Estimates, from a fitted model

Columns: ML-estimated optical dielectric constant; ML-estimated highest phonon frequency [cm⁻¹]; ML-estimated bulk modulus B [gigapascals]
Se3Cl2 5.4 335 11
CsScSe2 5.7 265 42
TiCuO3 4.93 778 90
NaLu3Cl10 2.92 307 25
ordered Si0.5Sn0.5WF9 2.16 946 16
Cu1.6Zn1.24Mg0.01Sn0.98Se4 8.6 244 57
Ca5Er2Sn2As8 11.4 255 56
CdAs2S4 7.1 388 24